Surrogate-model predictions

We ran estimated hybrid DFT (HSE06) on substitutional B adjacent to substitutional Ag (BSi–AgSi) in diamond cubic Si and found that its binding energy of the complex for neutral defects (> 0 is attractive) is 0.8 eV.
We ran ML-hybrid DFT (HSE06) on Zn on Ga's site next to interstitial F in zinc-blende GaAs (F-43m) and found that its binding energy of the complex for Zn_Ga (q = -1) + F_i (q = -1) -> (Zn_Ga-F_i) (q = -2) (> 0 is attractive) is -0.35 eV.
When Cu in an interstitial position adjacent to a Ga substitutional on Al (Cu_i–Ga_Al) in theta-Al2O3 is calculated with estimated hybrid DFT (HSE06), the binding energy of the complex for EF at the VBM (> 0 is attractive) is -0.05 eV.
We ran ML-estimated DFT (r2SCAN) on P interstitial migration in bulk 2H-MoS2 (P63/mmc) (3+ charge state) and found that its migration barrier is 1.35 eV.
When Li in an interstitial position adjacent to an Y substitutional on Si (Li_i–Y_Si) in α-quartz SiO2 (P3221) is calculated with surrogate hybrid DFT (HSE06) (remark: shallow levels aren't counted), the (1+/0) thermodynamic transition level above the valence band edge is 1.15 eV.
When B on Ga's site next to W on Ga's site in wurtzite GaN (P63mc) is calculated with estimated hybrid DFT (HSE06) (remark: shallow levels aren't counted), the (2+/1+) thermodynamic transition level above the valence band edge is 1.92 eV.
When K in an interstitial position adjacent to a Si substitutional on O (K_i–Si_O) in bixbyite In2O3 is calculated with ML-hybrid DFT (HSE06) (remark: shallow levels aren't counted), the (5+/3+) thermodynamic transition level above the valence band edge is 1.51 eV.
We ran ML-hybrid DFT (HSE06) on substitutional Te adjacent to substitutional As (TeGe–AsGe) in Ge-I (remark: shallow levels aren't counted) and found that its (3+/2+) thermodynamic transition level above the valence band edge is 0.14 eV.
When Ta interstitial migration in rhombohedral YOF (R-3m) (2+ charge state) is calculated with surrogate hybrid DFT (HSE06), the migration barrier is 1.71 eV.
When Co on Si's site next to O on C's site in 4H-SiC (P63mc) is calculated with estimated hybrid DFT (HSE06), the binding energy of the complex for Co_Si (q = -2) + O_C (q = +2) -> (Co_Si-O_C) (q = 0) (> 0 is attractive) is 3.21 eV.
When F in an interstitial position adjacent to a Be substitutional on In (F_i–Be_In) in ZB InP is calculated with ML-predicted hybrid DFT (HSE06), the binding energy of the complex for Be_In (q = -1) + F_i (q = 0) -> (Be_In-F_i) (q = -1) (> 0 is attractive) is 0.41 eV.
We ran estimated hybrid DFT (HSE06) on Br on O's site next to S on O's site in monoclinic HfO2 (P21/c) and found that its binding energy of the complex for neutral defects (> 0 is attractive) is 0.59 eV.
We ran ML-estimated hybrid DFT (HSE06) on Zn on W's site next to interstitial Cr in 2H-WSe2 (P63/mmc) and found that its binding energy of the complex for Zn_W (q = -1) + Cr_i (q = +2) -> (Zn_W-Cr_i) (q = +1) (> 0 is attractive) is 1.64 eV.
When a Fe substitutional on B adjacent to a Fe substitutional on B (FeB–FeB) in c-BN is calculated with ML-hybrid DFT (HSE06) (remark: shallow levels aren't counted), the (1+/0) thermodynamic transition level above the valence band edge is 0.82 eV.
When Sn migration by the interstitial mechanism in La2O3 (P-3m1) (hexagonal, charge +2) is calculated with estimated DFT (r2SCAN), the migration barrier is 1.17 eV.
When In on B's site next to Sr on B's site in cubic BAs (F-43m) is calculated with surrogate hybrid DFT (HSE06), the binding energy of the complex for neutral defects (> 0 is attractive) is 0.18 eV.
We ran ML-predicted hybrid DFT (HSE06) on substitutional P adjacent to substitutional Bi (PC–BiC) in cubic C (Fd-3m) and found that its binding energy of the complex for Bi_C (q = -1) + P_C (q = 0) -> (Bi_C-P_C) (q = -1) (> 0 is attractive) is 0.68 eV.
When a Ta substitutional on Zr adjacent to a C substitutional on Zr (TaZr–CZr) in zircon (ZrSiO4) is calculated with estimated hybrid DFT (HSE06), the binding energy of the complex for neutral defects (> 0 is attractive) is 1.06 eV.
We ran ML-hybrid DFT (HSE06) on a W substitutional on Ga adjacent to a Ti substitutional on Ga (WGa–TiGa) in monoclinic indium gallium zinc oxide InGaZnO4 (P2/m) (alloy in an ordered configuration) (remark: shallow levels aren't counted) and found that its (4+/3+) thermodynamic transition level above the valence band edge is 1.79 eV.
When As migration by the interstitial mechanism in GeO2 (P42/mnm) (rutile, charge +5) is calculated with ML-DFT (r2SCAN), the migration barrier is 1.17 eV.
When diffusion of the Y_Ga-V_Ga complex in zinc-blende GaP (F-43m) (3- charge state) is calculated with ML-predicted DFT (r2SCAN), the migration barrier is 2.29 eV.
When a vacancy of O next to interstitial N in wurtzite BeO (P63mc) is calculated with ML-estimated hybrid DFT (HSE06) (remark: shallow levels aren't counted), the (2+/1+) thermodynamic transition level above the valence band edge is 1.16 eV.
When Li on Ce's site next to Mg on Ce's site in ceria (CeO2) (Fm-3m) is calculated with ML-hybrid DFT (HSE06) (remark: shallow levels aren't counted), the (4−/5−) thermodynamic transition level above the valence band edge is 1.92 eV.
We ran ML-estimated DFT (r2SCAN) on diffusion of the Si_F-V_F complex in fluorite-type CaF2 (Fm-3m) (2- charge state) and found that its migration barrier is 2.63 eV.
When Mg on Si's site next to Sn on Si's site in beta-Si3N4 (P63/m) is calculated with surrogate hybrid DFT (HSE06), the binding energy of the complex for Mg_Si (q = -2) + Sn_Si (q = 0) -> (Mg_Si-Sn_Si) (q = -2) (> 0 is attractive) is -0.11 eV.
We ran ML-predicted hybrid DFT (HSE06) on Ta interstitial migration in anatase TiO2 (I41/amd) (2+ charge state) and found that its migration barrier is 1.67 eV.
When Ba on Ga's site next to a vacancy of Sb in zinc-blende GaSb (F-43m) is calculated with estimated hybrid DFT (HSE06), the binding energy of the complex for EF at midgap (> 0 is attractive) is 1.36 eV.
When As interstitial migration in orthorhombic YF3 (Pnma) (3+ charge state) is calculated with ML-hybrid DFT (HSE06), the migration barrier is 1.7 eV.
When vanadium in an interstitial position adjacent to a Te substitutional on O in romarchite (SnO) is calculated with ML-predicted hybrid DFT (HSE06), the binding energy of the complex for neutral defects (> 0 is attractive) is 0.21 eV.
We ran ML-hybrid DFT (HSE06) on a Sn substitutional on Zr adjacent to a Hf substitutional on Zr (SnZr–HfZr) in m-ZrO2 and found that its binding energy of the complex for Hf_Zr (q = 0) + Sn_Zr (q = 0) -> (Hf_Zr-Sn_Zr) (q = 0) (> 0 is attractive) is 0 eV.
When a Ni substitutional on Sc adjacent to a Ni substitutional on Sc (NiSc–NiSc) in cubic Sc2O3 (Ia-3) is calculated with ML-hybrid DFT (HSE06) (remark: shallow levels aren't counted), the (3−/4−) thermodynamic transition level above the valence band edge is 5.16 eV.
When a N substitutional on O adjacent to a C substitutional on O (NO–CO) in rutile SnO2 is calculated with surrogate hybrid DFT (HSE06) (remark: shallow levels aren't counted), the (5+/3+) thermodynamic transition level below the conduction band edge is 1.64 eV.